Estimates, from a fitted model

Table. ML-estimated linear thermal expansion coefficient [10⁻⁶/K].
ScNb₂S is 9.4
CsTlSe₂ is 25.0
Yb₀.₀₃Sc₀.₉₇BO₃ is 4.3
Zr2CrS is 9.5
As₀.₂₇P₀.₇₃ is 9.0
R-3 Co4O12Sn3 is 7.3
Ba₂ErBr₇ is 28.9
Fe₂GeO₅ is 8.1